Estimates for ideal, clean interfaces

At the estimated r²SCAN+rVV10 level, Cmcm Pd3Te2(021) on P-3m1 SrMg2As2(0001) (remark: this method failed a lab check: work of separation) shows a work of separation per unit area of 1.24 J/m2.
At the estimated r²SCAN+rVV10 level, I41/a BaAu2O4(110) on Cmc21 Al4CO4(110) shows a work of separation per unit area of 1.19 J/m2.
According to estimated r²SCAN+rVV10, I4/mcm TiSb2(110) on Ima2 Sr2In2O5(100) (remark: this method failed a lab check: work of separation) has a work of separation per unit area of 2.38 J/m2.
At the estimated r²SCAN+rVV10 level, RbBr(110) [Fm3̄m] deposited on ScBO₃(101̄1) [R3̄c] shows a work of separation per unit area of 0.46 J/m2.
At the estimated r²SCAN+rVV10 level, NiSi(111) [Pnma] deposited on CaAg(010) [Cmcm] shows a work of separation per unit area of 2.24 J/m2.
According to estimated r²SCAN+rVV10, Y(0001)/fluorite-type PbF₂(111) (remark: this method failed a lab check: a work of adhesion's change between two substrates) has an interface separation energy of 2.69 J/m2.
According to estimated r²SCAN+rVV10, MgCu₂(100) [Fd3̄m] deposited on Nb₄N₅(001) [I4/m] has a work of separation per unit area of 2.21 J/m2.
At the estimated r²SCAN+rVV10 level, WC(101̄0) [P6̄m2] deposited on PrCd(111) [Pm3̄m] shows a work of separation per unit area of 3.1 J/m2.
At the estimated r²SCAN+rVV10 level, Al(100) [Fm3̄m] deposited on La₂TiO₅(100) [Pnma] (remark: this method failed a lab check: work of separation) shows a work of separation per unit area of 1.41 J/m2.
According to estimated r²SCAN+rVV10, ZnAl₂O₄(100) [Fd3̄m] deposited on AlInAs₂(112) [P4̄m2] [zincblende (110)] has a work of separation per unit area of 2.05 J/m2.
According to estimated r²SCAN+rVV10, VN(100) [Fm3̄m] deposited on Li₂Se(111) [Fm3̄m] (remark: this method failed a lab check: work of separation) has a work of separation per unit area of 0.55 J/m2.
According to estimated r²SCAN+rVV10, P312 SrGeTeO6(0001) on R-3c Ga2O3(0001) has a work of separation per unit area of 1.08 J/m2.
According to estimated r²SCAN+rVV10, Cs₂S₃(010) [Cmc2₁] deposited on GeSe(001) [Pnma] has a work of separation per unit area of 0.33 J/m2.
At the estimated r²SCAN+rVV10 level, Co(0001) on NbO(110) (niobium monoxide structure) (remark: this method has passed no lab check, and failed one on pairs that react) shows an interface separation energy of 3.27 J/m2.
At the estimated r²SCAN+rVV10 level, Sn(110) [I4₁/amd] deposited on ThNi₂(101̄0) [P6/mmm] shows a work of separation per unit area of 3.63 J/m2.
According to estimated r²SCAN+rVV10, I4/mmm Mn2Au(110) on Cmc21 Mg2PN3(100) (remark: this method failed a lab check: work of separation) has a work of separation per unit area of 1.18 J/m2.